Machine-learning estimates, not calculations

Compound  Symmetry  System  Theory  Remark  Result
zinc-blende ZnS  -  N interstitial, q = -3  ML-HSE06  -  migration barrier 1.7 eV
wurtzite GaN  -  complex of Li at a Ga site and a vacant Ga site  ML-estimated HSE06  -  binding energy for Li_Ga(-1) + v_Ga(+1) → Li_Ga–v_Ga(0) 1.72 eV
rhombohedral LaAlO3  -  substitutional Mg on the Al site and one W atom in place of a host La atom on neighbouring sites  surrogate HSE06  -  energy lowering upon pairing, Mg_Al(-1) + W_La(-1) → Mg_Al–W_La(-2) 0.14 eV
rutile GeO2  P42/mnm  interstitial Li in the first coordination shell of the V_Ge defect  ML-predicted HSE06  shallow levels aren't counted  CBM-referenced depth of ε(0/-2) 2.47 eV
monoclinic HfO2  P21/c  Br on O's site next to Sn on Hf's site  ML-HSE06  -  defect-pair binding energy for Br_O(+1) + Sn_Hf(-2) → Br_O–Sn_Hf(-1) 1.07 eV
bulk 2H-WSe2  -  single Al atom replacing W with an extra O atom between lattice sites as its nearest neighbour  ML-predicted HSE06  shallow levels aren't counted  position of the 0/-1 level above the VBM 0.32 eV
hexagonal La2O3  P-3m1  Sb on La's site next to interstitial Mn  estimated HSE06  shallow levels aren't counted  +4/+3 level, VBM-referenced 2.29 eV
θ-Al2O3  -  interstitial Cu next to interstitial F  estimated HSE06  shallow levels aren't counted  ε(0/-2) referenced to the valence band edge 6.41 eV
NiSi2  Fm-3m  selenium migration by the vacancy mechanism, fluorite-type, on Si's site, paired with a vacancy of Si  surrogate r2SCAN  -  migration enthalpy 1.65 eV
bixbyite In2O3  -  C substituting for O and one Na atom in place of a host In atom on neighbouring sites  ML-estimated HSE06  -  binding energy (positive if they attract) (between neutral defects) 6.48 eV
wurtzite ZnO  -  Al on Zn's site next to interstitial Be  ML-HSE06  -  equilibrium binding energy at mid-gap -1.15 eV
germanium  -  complex of O replacing a Ge atom and interstitial Co  surrogate HSE06  -  complex binding energy with E_F at mid-gap 0.95 eV
anatase TiO2  -  nearest-neighbour configuration of an extra Li atom between lattice sites and an interstitial Cl atom  estimated HSE06  shallow levels aren't counted  transition level above valence band (+1/0) 3.13 eV
hafnon, HfSiO4  -  complex of substitutional Be on the Si sublattice and F substituting for O  estimated HSE06  -  binding energy, neutral complex from neutral partners 6.41 eV
4H-SiC  -  W(Si) diffusing via V(Si) [+1]  surrogate r2SCAN  -  hopping barrier for long-range diffusion 5.31 eV
zincblende zinc telluride  -  complex of a vanadium interstitial and Cu replacing Zn  ML-predicted HSE06  -  E_b (positive means attraction) for Cu_Zn⁻¹ + vanadiumᵢ⁺² -> (Cu_Zn-vanadiumᵢ)⁺¹ 0.91 eV